Estimates for ideal, clean interfaces

{"formula": "Pt(111) bonded to shcherbinaite-structured V2O5(001)", "xc": "ML-predicted r2SCAN+rVV10", "remark": "this method failed a lab check: a work of adhesion's change between two substrates", "ideal work of separation (W_sep) [J/m2]": 0.7}
{"formula": "Pt(111) on C(110) (diamond structure)", "xc": "ML-predicted r2SCAN+rVV10", "remark": "this method failed its lab check", "ideal work of separation (W_sep) [J/m2]": 4.2}